Output of a DFT surrogate for materials that may not exist (not calculations)

formula	method	remark	result
AlGaSb (Al content 12.5%)/InGaSb (In content 25%) heterostructure, pseudomorphic on GaSb(001)	ML-HSE06+SOC	this method failed a lab check	VBO (Al0.125Ga0.875Sb relative to In0.25Ga0.75Sb) -0.14 eV
AlAsSb (Sb content 43.75%)/InAsP (P content 68.75%) heterostructure, pseudomorphic on InAs(001)	ML-HSE06+SOC	this method failed a lab check	VBO (AlAs0.5625Sb0.4375 relative to InAs0.3125P0.6875) 0.19 eV
AlGaAs (Al content 62.5%)/AlAs0.4375P0.4375Sb0.125 heterostructure, pseudomorphic on Al0.875Ga0.125As(001)	ML-HSE06+SOC	this method failed a lab check	VBO (Al0.625Ga0.375As relative to AlAs0.4375P0.4375Sb0.125) 0.10 eV
In0.9375Al0.0625As0.6875P0.3125/GaAs0.1875Sb0.8125 on InP(001)	ML-HSE06+SOC	this method failed a lab check	VBO (In0.9375Al0.0625As0.6875P0.3125 relative to GaAs0.1875Sb0.8125) -0.75 eV
InGaAs (In content 87.5%)/In0.1875Al0.8125As0.6875Sb0.3125 heterostructure, pseudomorphic on InP(001)	ML-HSE06+SOC	this method failed a lab check	VBO (In0.875Ga0.125As relative to In0.1875Al0.8125As0.6875Sb0.3125) 0.15 eV
In0.125Ga0.875As0.1875P0.8125/InAlP (In content 37.5%) heterostructure, pseudomorphic on In0.125Ga0.875As(001)	ML-HSE06+SOC	this method failed a lab check	VBO (In0.125Ga0.875As0.1875P0.8125 relative to In0.375Al0.625P) 0.52 eV
In0.4375Al0.375Ga0.1875As/In0.9375Ga0.0625As0.3125P0.6875 heterostructure, pseudomorphic on ZnSe(110)	ML-HSE06+SOC	this method failed a lab check	VBO (In0.4375Al0.375Ga0.1875As relative to In0.9375Ga0.0625As0.3125P0.6875) 0.01 eV
In0.1875Al0.8125Sb/Al0.6875Ga0.3125Sb on InP(110)	ML-HSE06+SOC	this method failed a lab check	VBO (In0.1875Al0.8125Sb relative to Al0.6875Ga0.3125Sb) 0.01 eV
GaSb/GaAs0.0625Sb0.9375 on GaSb(001)	ML-HSE06+SOC	this method failed a lab check	VBO (GaSb relative to GaAs0.0625Sb0.9375) 0.01 eV
SiGe (Ge content 6.25%)/GeSn (Sn content 6.25%) heterostructure, pseudomorphic on Si0.75Ge0.25(001)	ML-HSE06+SOC	this method failed a lab check	VBO (Si0.9375Ge0.0625 relative to Ge0.9375Sn0.0625) -1.04 eV
AlGaAs (Al content 37.5%)/AlPSb (Sb content 68.75%) heterostructure, pseudomorphic on InAs0.125P0.875(110)	ML-HSE06+SOC	this method failed a lab check	VBO (Al0.375Ga0.625As relative to AlP0.3125Sb0.6875) -0.14 eV
Al0.875Ga0.125As/In0.3125Al0.6875As on InP(001)	ML-HSE06+SOC	this method failed a lab check	VBO (Al0.875Ga0.125As relative to In0.3125Al0.6875As) -0.01 eV
In0.5Al0.25Ga0.25Sb/GaSb on CdTe(001)	ML-HSE06+SOC	this method failed a lab check	VBO (In0.5Al0.25Ga0.25Sb relative to GaSb) -0.24 eV
In0.125Ga0.875As0.6875P0.3125/In0.25Al0.75As0.1875P0.8125 heterostructure, pseudomorphic on GaAs(110)	ML-HSE06+SOC	this method failed a lab check	VBO (In0.125Ga0.875As0.6875P0.3125 relative to In0.25Al0.75As0.1875P0.8125) 0.64 eV
AlGaAs (Al content 31.25%)/Zn0.9375Mg0.0625S0.3125Se0.6875 heterostructure, pseudomorphic on In0.5625Al0.4375P(001)	ML-HSE06+SOC	this method failed a lab check	VBO (Al0.3125Ga0.6875As relative to Zn0.9375Mg0.0625S0.3125Se0.6875) 0.92 eV
Ge/SiGe (Ge content 50%) heterostructure, pseudomorphic on In0.25Ga0.75As(001)	ML-HSE06+SOC	this method failed a lab check	VBO (Ge relative to Si0.5Ge0.5) 0.29 eV